compound, space group, functional, phonon-limited resistivity at 300 K [μΩ cm]
monoclinic Ag2HgSTe, C2/m, ML-PBEsol+SOC, 73
cubic perovskite BRh3Sc, -, ML-r²SCAN, 25.7